Machine-learning estimates for real and hypothetical materials (not calculations).

- monoclinic BaCdP4O12 in P2_1/c, No. 14: ML-DFT-r2SCAN formation energy per atom -2.49 eV per atom
- hexagonal Ti(0001) with a hexagonal Ti(0001) overlayer, fit 2: ML-r²SCAN+rVV10 (remark: this method failed a lab check) work per unit area to separate the interface into two free surfaces 4.64 J/m2
- orthorhombic RbErZnTe3 in Cmcm, No. 63: ML-HSE06+D3 (remark: 4f levels left out) estimated E_gap 2.04 eV
- fcc Pd(100)/cubic BaSe(100) interface: ML-r²SCAN+rVV10 with HSE06 band edges (remark: this method failed a lab check) n-type Schottky barrier height 0.81 eV
- hexagonal Li3OBr (lithium oxybromide) in P6_3/mmc, No. 194, (10-12) face: ML-DFT-PBEsol γ_surf 0.49 J/m2
- chalcopyrite CuInTe2(001) with a cubic RuAl(100) overlayer, fit 2: ML-r²SCAN+rVV10 (remark: this method failed a lab check) work per unit area to separate the interface into two free surfaces 3.32 J/m2
- AuPb2 on AlGaN2(000-1): ML-r²SCAN with HSE06 band edges (remark: this method failed a lab check) n-type Schottky barrier height 2.96 eV
- monoclinic Cu4TlPtO6 in C2, No. 5: ML-r²SCAN+U (remark: without LO-TO splitting) maximum zone-center phonon frequency (no LO-TO splitting) 638 cm^-1
- monoclinic Sr7Ca5AlMo3N15 in P2_1/m, No. 11: ML-DFT-r2SCAN K_0 82 GPa
- hexagonal PdPtAl in P6_3/mmc, No. 194, (11-20) face: ML-DFT-r2SCAN electron work function 4.94 eV
- hexagonal Mg(0001)/tetragonal Sr3SiO5(110) interface: ML-r²SCAN+rVV10 with HSE06 band edges (remark: this method failed a lab check) n-type Schottky barrier height 2.42 eV
- I4/mmm TiGa3(001) on I41/amd ThSiO4(110), fit 3: ML-r²SCAN+rVV10 with HSE06 band edges (remark: this method failed a lab check) n-type Schottky barrier height 2.02 eV